Surrogate-model predictions

estimated HSE06 predicts that a vacancy of Hf next to interstitial Cr in monoclinic HfO2 (space group P21/c) (remark: shallow levels aren't counted) has a ε(+3/+2) above the valence band maximum of 0.41 eV.
ML-predicted HSE06 predicts that interstitial K adjacent to a single H interstitial in 4H-SiC has a binding energy with the Fermi level at the conduction band's bottom of 0.89 eV.